Surrogate-model predictions

Task: estimate the surrogate r²SCAN+rVV10 result for a cubic TmAu (110)/tetragonal CuInS2 (101) junction (remark: this method failed a lab check: work of separation).
Answer: interface separation energy 2.01 J/m^2

Q: What does surrogate r²SCAN+rVV10 give for Fm-3m HoTe(100) on Fm-3m Pb(111)?
A: The interface separation energy is 0.82 J/m^2.

Q: What does surrogate r²SCAN+rVV10 give for a tetragonal Mo5Si3 (110)/hexagonal MoS2 (0001) junction (remark: this method failed a lab check: work of separation)?
A: The interface separation energy is 1.03 J/m^2.

Task: estimate the surrogate r²SCAN+rVV10 result for a bcc Mo (110)/fcc Ni (100) junction.
Answer: interface separation energy 5.11 J/m^2

Task: estimate the surrogate r²SCAN+rVV10 result for a cubic Ca (111)/cubic LaRh2 (111) junction.
Answer: interface separation energy 1.79 J/m^2

Task: estimate the surrogate r²SCAN+rVV10 result for a zinc-blende BeTe (110)/cubic RbGeI3 (110) junction.
Answer: interface separation energy 0.23 J/m^2

Q: What does surrogate r²SCAN+rVV10 give for I-42m V3S(100) on P6/mmm YCu5(11-21)?
A: The interface separation energy is 2.87 J/m^2.

Q: What does surrogate r²SCAN+rVV10 give for a tetragonal TiSb2 (110)/tetragonal GeO2 (110) junction (remark: this method failed a lab check: work of separation)?
A: The interface separation energy is 1.04 J/m^2.

Task: estimate the surrogate r²SCAN+rVV10 result for a cubic SrHg (100)/tetragonal Ba4Sb2O (001) junction (remark: this method failed a lab check: work of separation).
Answer: interface separation energy 0.71 J/m^2

Task: estimate the surrogate r²SCAN+rVV10 result for an orthorhombic Ag2BaSnS4 (010)/hexagonal MnTe (0001) junction.
Answer: interface separation energy 1.06 J/m^2

Task: estimate the surrogate r²SCAN+rVV10 result for a hexagonal Mg (10-11)/α-Ga (111) junction.
Answer: interface separation energy 1.62 J/m^2

Task: estimate the surrogate r²SCAN+rVV10 result for La(111) on Zr-ended ZrB2(0001) (aluminium diboride structure) (remark: this method has passed no lab check, and failed one on pairs that react).
Answer: work of interfacial separation per unit area 2.65 J/m^2

Task: estimate the surrogate r²SCAN+rVV10 result for a cubic YMg (100)/hexagonal TiB2 (10-11) junction.
Answer: interface separation energy 2.8 J/m^2

Q: What does surrogate r²SCAN+rVV10 give for a cubic Ta3Al2C (100)/cubic Tl2PtCl6 (100) junction (remark: this method failed a lab check: work of separation)?
A: The interface separation energy is 1.14 J/m^2.

Q: What does surrogate r²SCAN+rVV10 give for an orthorhombic SiSe2 (010)/cubic CuI (100) junction?
A: The interface separation energy is 0.39 J/m^2.

Q: What does surrogate r²SCAN+rVV10 give for P63/mmc Hf(0001) on P63mc GaN(0001)A (remark: this method failed a lab check: work of separation)?
A: The interface separation energy is 4.71 J/m^2.

Task: estimate the surrogate r²SCAN+rVV10 result for P63/mmc CaIn2P2(0001) on Pmn21 Ag3PS4(100).
Answer: interface separation energy 1.26 J/m^2

Task: estimate the surrogate r²SCAN+rVV10 result for a δ-NbN (100)/cubic LuMg (110) junction.
Answer: interface separation energy 2.79 J/m^2

Q: What does surrogate r²SCAN+rVV10 give for Y(0001) on Ti-ended Ti2AlC(0001) (211 MAX structure) (remark: this method has passed no lab check, and failed one on pairs that react)?
A: The work of interfacial separation per unit area is 3.05 J/m^2.

Q: What does surrogate r²SCAN+rVV10 give for a cubic VH2 (111)/hexagonal BN (0001) junction (remark: this method failed a lab check: work of separation)?
A: The interface separation energy is 0.36 J/m^2.

Q: What does surrogate r²SCAN+rVV10 give for a D03 Fe3Al (100)/cubic ScSb (100) junction?
A: The interface separation energy is 2.74 J/m^2.

Task: estimate the surrogate r²SCAN+rVV10 result for a fluorite-type PtIn2 (111)/tetragonal TiAl3 (001) junction.
Answer: interface separation energy 2.27 J/m^2

Q: What does surrogate r²SCAN+rVV10 give for an orthorhombic AlInN2 (100) [wurtzite (11-20)]/tetragonal Sr2TiO4 (001) junction?
A: The interface separation energy is 2.39 J/m^2.

Task: estimate the surrogate r²SCAN+rVV10 result for a monoclinic Cu2SiS3 (010)/cubic InP (110) junction.
Answer: interface separation energy 0.57 J/m^2

Task: estimate the surrogate r²SCAN+rVV10 result for Cu (001)/β-NaFeO2-structured MgSiN2 (100) (remark: this method failed its lab check).
Answer: work of interfacial separation per unit area 1.92 J/m^2

Task: estimate the surrogate r²SCAN+rVV10 result for a hexagonal TaB2 (10-11)/rhombohedral Ba2BiSbO6 (10-14) junction (remark: this method failed a lab check: work of separation).
Answer: interface separation energy 1.81 J/m^2

Q: What does surrogate r²SCAN+rVV10 give for P63/mmc Ti(0001) on P63/m Ba4Ta2O9(0001) (remark: this method failed a lab check: work of separation)?
A: The interface separation energy is 0.51 J/m^2.

Q: What does surrogate r²SCAN+rVV10 give for a tetragonal PdHg (101)/tetragonal Pd4Se (100) junction?
A: The interface separation energy is 2.84 J/m^2.

Task: estimate the surrogate r²SCAN+rVV10 result for a tetragonal Hf2Ge (101)/hexagonal CdS (10-10) junction (remark: this method failed a lab check: work of separation).
Answer: interface separation energy 1.58 J/m^2

Task: estimate the surrogate r²SCAN+rVV10 result for Im-3m Ta(100) on P4/mmm MnPd(101).
Answer: interface separation energy 4 J/m^2

Q: What does surrogate r²SCAN+rVV10 give for a rhombohedral LaAlO3 (01-12)/orthorhombic Bi2GeO5 (100) junction?
A: The interface separation energy is 1.93 J/m^2.

Q: What does surrogate r²SCAN+rVV10 give for Pnma Ni2Ge(100) on Cmcm YGe(111)?
A: The interface separation energy is 2.46 J/m^2.